Surrogate-model predictions

ZrTe (10-11) (P-6m2) on top of CdSnAs2 (110) (I-42d)
functional: surrogate r2SCAN+rVV10
remark: this method failed a lab check: work of separation
work of separation per unit area: 1.68 J m-2